Estimates, from a fitted model

For each compound: ML-estimated E_g [eV]; ML-estimated thermal conductivity k [W/(m K)]; ML-estimated enthalpy of formation ΔH_f [eV/atom]; ML-estimated fusion temperature [K]; ML-estimated highest phonon frequency [cm⁻¹]
Tl2MgS4Sn is 1.97 0.69 -0.75 1010 371
Cu2.05Pd0.98Se4Sn0.792Zr0.198 is 0.98 1.79 -0.41 974 258
Fm-3m K1.94Rb0.06O is 2.83 2.33 -1.28 1027 238
Ge0.3O2Si0.7 is 7.32 5.2 -2.80 1377 1141
Cu1.97Li0.03ZnSnS4 is 1.49 3.85 -0.60 1268 373
Mg2Cd0.75Zn0.25Sb2 is 0.58 1.33 -0.36 1064 233
Ge0.24Pb0.76Se is 0.34 0.80 -0.44 1117 81.8
Mo0.69W0.31S0.88Se1.12 is 1.73 28.4 -0.83 1458 438
RbScGe2Rh4O10 is 1.95 3.38 -1.71 1551 795
CsZr1.15W0.85O6 is 3.59 1.78 -2.85 1811 977
Ni2.7Co0.3TeO6 is 2.59 5.4 -1.32 1754 717
yttrium tungstate is 4.35 2.81 -2.76 1401 990
Li3As0.08P0.92O4 is 7.56 4.12 -2.67 1386 1127
Sr3Ti0.06V1.94O7 is 0.65 2.05 -3.06 1925 706
AgAsS3 is 2.04 0.75 -0.13 655 431
Te0.45BiS1.55 is 0.79 0.86 -0.31 951 306